Estimates, from a fitted model

Columns: ML-estimated work function [eV]; ML-estimated energy of formation [eV/atom]; ML-estimated Young's modulus [gigapascals]; ML-estimated shear modulus [GPa]; ML-estimated bulk modulus B [gigapascals]
Pt2Ag19O9F10 (No. 2) = 5.62, -0.64, 41.8, 15.7, 79
Mn3Na2S4 = 4.08, -1.16, 49.1, 19.4, 40
BaGe4Pd2S6 = 4.84, -0.72, 57, 22.9, 42
BaFe2Si2 = 2.73, -0.36, 118, 47.1, 71
LaGe0.05B6.04 = 2.91, -0.54, 298, 125, 170
CoCl = 4.90, -0.71, 37.9, 14.3, 30
P0.7As0.3 = 4.30, -0.03, 55, 22.7, 29
LaB5.7855Ir0.3045 = 3.11, -0.55, 343, 148, 190
Nb2ScTe4 = 4.36, -0.85, 94, 37.8, 67
PSbH9Ga3O3 = 4.63, -0.62, 28.2, 11.2, 18
YbTe2 = 4.58, -1.22, 56, 21.5, 53
NdAsS3 = 4.89, -1.31, 62, 25.4, 51
InNdTe3 = 4.85, -1.06, 48.3, 18.6, 42
La0.93Sr0.07B6 = 2.71, -0.54, 295, 125, 170
LaB5.99O0.1 = 2.90, -0.58, 294, 123, 170
AlSb2Se2BrCl4 = 5.46, -0.97, 22.0, 8.7, 19
Zn2O = 4.63, -0.97, 67, 25.4, 79
Bi2Te0.7Se2.3 = 5.31, -0.26, 50, 19.8, 42
RuB6 = 5.28, -0.19, 441, 193, 250
MnAsS3 = 5.37, -0.53, 47.8, 19.5, 32
DyTeBr = 4.76, -1.80, 36.6, 14.5, 25
VGe2 (P6422) = 4.64, -0.17, 255, 109, 140
FeCuO6Si2 = 5.52, -2.37, 146, 56, 120
B6Ce0.3Nd0.7 = 2.53, -0.51, 277, 116, 170
BiH6CCl3O = 4.90, -0.63, 16.2, 6.4, 14
Al0.95In0.05N = 5.00, -1.55, 302, 122, 200
Hf2Sn = 4.08, -0.52, 166, 64, 120
Tb0.33Gd0.67TeBr = 4.45, -1.81, 41.1, 16.3, 31
W6Pd3Ca4 = 2.74, -0.07, 131, 49.1, 130
Ge0.65Ga0.35 = 4.52, -0.02, 88, 34.8, 57
Ti0.93Nb0.07Se2 = 5.50, -1.20, 56, 22.9, 38
La0.15Y0.85B6 = 4.45, -0.47, 218, 88, 170